Task: estimate the ML-r2SCAN with HSE06 band edges result for an Y2In contact to β-Ga2O3(100) (remark: this method failed a lab check).
Answer: E_c − E_F at the interface 0.06 eV

Task: estimate the ML-r2SCAN with HSE06 band edges result for Hf2Ga3 on AlAs(001) (remark: this method failed a lab check).
Answer: E_c − E_F at the interface 0.79 eV